Properties predicted by machine learning for materials that may not exist:

Within ML-r2SCANh, Ba3Tb4O9 (P21) (remark: without LO-TO splitting) is found to have a highest phonon wavenumber at q = 0 (without LO–TO splitting) of 669 cm⁻¹.